CsGeI₃(112̄0) (R3m)/KN₃(100) (I4/mcm) heterojunction; ML-r2SCAN+rVV10 with HSE06 band edges; valence band offset ΔE_v (positive if lower in KN₃): 1.25 eV
P21/c Ba3As14(010) on F-43m InAs(110); ML-r2SCAN+rVV10 with HSE06 band edges; valence band offset ΔE_v (positive if lower in InAs): -0.56 eV
MgAs₄(100) (P4₁2₁2)/TiO₂(110) (P4₂/mnm) heterojunction; ML-r2SCAN+rVV10 with HSE06 band edges; valence band offset ΔE_v (positive if lower in TiO₂): 2.69 eV
La₂SiO₅(100) (P2₁/c)/Lu₂O₃(100) (Ia3̄) heterojunction; ML-r2SCAN+rVV10 with HSE06 band edges; valence band offset ΔE_v (positive if lower in Lu₂O₃): -0.22 eV
CaO₂H₂(0001) (P3̄m1)/CaH₂(001) (Pnma) heterojunction; ML-r2SCAN+rVV10 with HSE06 band edges; valence band offset ΔE_v (positive if lower in CaH₂): -2.23 eV
R-3 MgPSe3(0001) on P4/nmm BaHBr(001); ML-r2SCAN+rVV10 with HSE06 band edges; valence band offset ΔE_v (positive if lower in BaHBr): -0.41 eV
TlSe(211) (I4/mcm)/MgO(100) (Fm3̄m) heterojunction; ML-r2SCAN+rVV10 with HSE06 band edges; valence band offset ΔE_v (positive if lower in MgO): 1.95 eV
Cs₂GeF₆(111) (Fm3̄m)/BiInO₃(110) (Pna2₁) heterojunction; ML-r2SCAN+rVV10 with HSE06 band edges; valence band offset ΔE_v (positive if lower in BiInO₃): -4.20 eV